1. hexagonal NaMgScTe3 (P6_322, hexagonal): ML-HSE predicted least direct gap 1.89 eV
2. Cd6HfO8 (Fm-3m): ML-r²SCAN+rVV10 predicted least direct gap 1.09 eV
3. cubic Rb2SrNiF6 (Fm-3m, cubic): ML-HSE predicted least direct gap 6.73 eV
4. monoclinic K2NbF4H2 (C2/m, monoclinic): ML-r²SCAN+rVV10 predicted least direct gap 1.25 eV
5. monoclinic TlPuBr4 (C2/m, monoclinic): ML-GW (G0W0@r²SCAN) predicted least direct gap 3.05 eV
6. rhombohedral Bi9Sb3Te5S13 (R3, rhombohedral): ML-HSE predicted least direct gap 1.09 eV
7. monoclinic Tl3Pb2UTe6 (C2/m, monoclinic): ML-r²SCAN+rVV10 predicted least direct gap 0.70 eV
8. monoclinic Na3La2PuO6 (C2/m, monoclinic): ML-r²SCAN+rVV10 predicted least direct gap 1.03 eV
9. triclinic B22H16N2O14 (P-1, triclinic): ML-r²SCAN+rVV10 predicted least direct gap 4.20 eV
10. triclinic Sn8Te5S5O6 (P1, triclinic): ML-HSE predicted least direct gap 1.26 eV
11. Sr5As3O12F apatite: ML-r²SCAN predicted least direct gap 5.03 eV
12. Ag2PdBr4 (Cmce): ML-GW (G0W0@r²SCAN) predicted least direct gap 2.14 eV
13. trigonal RbScMo2O8 (P-3m1, trigonal): ML-r²SCAN predicted least direct gap 4.18 eV
14. triclinic Ti8H17C8NO4 (P-1, triclinic): ML-GGA-PBEsol predicted least direct gap 0.56 eV
15. monoclinic YbBiBr6 (C2, monoclinic): ML-r²SCAN+rVV10 predicted least direct gap 0.46 eV
16. triclinic Sr3Ca3Se4S2 (P1, triclinic): ML-r²SCAN+rVV10 predicted least direct gap 2.98 eV
17. tetragonal CsRbU4O8F10 (P4mm, tetragonal): ML-r²SCAN predicted least direct gap 2.38 eV
18. orthorhombic Sn3Si (Pmc2_1, orthorhombic): ML-HSE predicted least direct gap 0.58 eV
19. orthorhombic BaSrY2S5 (Pnnm, orthorhombic): ML-HSE predicted least direct gap 2.50 eV
20. triclinic Li2In2B2P4O16(OH)2 (P-1, triclinic): ML-r²SCAN predicted least direct gap 5.26 eV
21. monoclinic RbNaPbO3 (P2_1/m, monoclinic): ML-r²SCAN predicted least direct gap 1.67 eV
22. tetragonal MgNiF4 (I4_1md, tetragonal): ML-r²SCAN predicted least direct gap 4.06 eV
23. GaGe2SbTe6 (R3): ML-HSE predicted least direct gap 0.98 eV
24. tetragonal ZnHgSi2As4 (I-4, tetragonal): ML-HSEsol predicted least direct gap 1.29 eV